monoclinic MgYNdSiO6 (P21, no. 4) was studied in ML-DFT (r2SCAN) (remark: without LO-TO splitting), where its top zone-centre optical mode equals 779 1/cm. Within ML-r2SCAN+rVV10, Mn3Al8Cd3In4Se24 (Pcca) (remark: without LO-TO splitting) is found to have a top zone-centre optical mode of 410 1/cm.